Estimated by a model fitted to DFT

ML-estimated r²SCAN+rVV10 gives Im-3m W(110) on Pnnm RuSb2(110) (remark: this method failed a lab check: work of separation) an ideal work of separation of 2.8 J m-2.
ML-estimated r²SCAN+rVV10 gives tetragonal ZrH2 (101)/columbite CaNb2O6 (100) (remark: this method failed a lab check: work of separation) an ideal work of separation of 0.4 J m-2.
ML-estimated r²SCAN+rVV10 predicts that Fd-3m MgAl2O4(100) on P4/nmm PbClF(001) has an ideal work of separation of 1.1 J m-2.
ML-estimated r²SCAN+rVV10 gives a Sc (0001)/LaAlO3 (10−10) stack (remark: this method failed a lab check: a work of adhesion's change between two substrates) an ideal work of separation of 2.6 J m-2.